* Ba3Br10Cs3I5Rb6 [P4/nmm, tetragonal]: ML-r2SCAN+rVV10 ΔHf -2.08 eV atom⁻¹
* Cs2GaH5 [P4/mmm, tetragonal]: ML-DFT (r2SCAN) ΔHf -0.23 eV atom⁻¹